At the ML-r2SCAN+rVV10 with HSE06 band edges level, WN (10-12)/Cu2ZnSiTe4 (103) (remark: this method failed a lab check) shows an electron barrier of 0.62 eV.
At the ML-r2SCAN+rVV10 with HSE06 band edges level, Ir (111)/LaYO3 (001) (remark: this method failed a lab check) shows an electron barrier of 3.56 eV.
At the ML-r2SCAN+rVV10 with HSE06 band edges level, NbIr (100)/ZrW2Se8 (001) (C2/c) (remark: this method failed a lab check) shows an electron barrier of 0.38 eV.
According to ML-r2SCAN+rVV10 with HSE06 band edges, TiN (100)/BaMoO4 (001) (remark: this method failed a lab check) has an electron barrier of 0.50 eV.
According to ML-r2SCAN+rVV10 with HSE06 band edges, SrSn (010)/MgTi2O5 (001) (remark: this method failed a lab check) has an electron barrier of 0.44 eV.
According to ML-r2SCAN+rVV10 with HSE06 band edges, Ta2Ni (211)/Ba2ZnO3 (001) (remark: this method failed a lab check) has an electron barrier of 0.81 eV.
According to ML-r2SCAN+rVV10 with HSE06 band edges, Fm-3m Ir(100) on F-43m GaAs(100) (remark: this method failed a lab check) has an electron barrier of 1.14 eV.
At the ML-r2SCAN+rVV10 with HSE06 band edges level, W2B (101)/NbFeSb (110) (remark: this method failed a lab check) shows an electron barrier of 0.51 eV.
According to ML-r2SCAN+rVV10 with HSE06 band edges, hexagonal YSi2 (10-10)/Nd2O3 (0001), coincidence cell 2 (remark: this method failed a lab check; 4f levels left out) has an electron barrier of 1.80 eV.
At the ML-r2SCAN+rVV10 with HSE06 band edges level, TaGe2 (10-10)/SiS2 (010) (remark: this method failed a lab check) shows an electron barrier of 1.32 eV.
According to ML-r2SCAN+rVV10 with HSE06 band edges, Pnma Nb2C(100) on Fd-3m La2Zr2O7(110) (remark: this method failed a lab check) has an electron barrier of 1.40 eV.
According to ML-r2SCAN+rVV10 with HSE06 band edges, P4/mmm MnPt(001) on R-3 Y6WO12(11-20) (remark: this method failed a lab check) has an electron barrier of 0.90 eV.